# Neural-network predictions for known or invented materials (not simulated directly)

We ran ML-r²SCAN+rVV10 on C<sub>14</sub>H<sub>14</sub>ClNO<sub>6</sub> [#42] and found that its electron band mass is 8 m0.
When PtRuF<sub>6</sub> [#148] is calculated with ML-DFT-r2SCAN, the electron band mass is 8 m0.
We ran ML-r²SCAN+rVV10 on MoV<sub>2</sub>TiO<sub>10</sub> [#7] and found that its electron band mass is 1.2 m0.
We ran ML-r²SCAN+rVV10 on Rb2OsBr6 [I4/mmm] and found that its electron band mass is 5 m0.
When LiBTeO<sub>5</sub> [#1] is calculated with ML-DFT-r2SCAN, the electron band mass is 0.7 m0.
We ran ML-HSE06 with spin-orbit coupling where it matters, over all directions on ScK<sub>2</sub>P<sub>2</sub>S<sub>7</sub> [#5] and found that its electron band mass is 1.5 m0.
We ran ML-r²SCAN+rVV10 on C<sub>11</sub>H<sub>11</sub>NO<sub>4</sub>S [#2] and found that its electron band mass is 7 m0.
We ran ML-r²SCAN+rVV10 on ordered Hg<sub>0.5</sub>Cd<sub>1.5</sub>OF<sub>2</sub> [#73] and found that its electron band mass is 0.3 m0.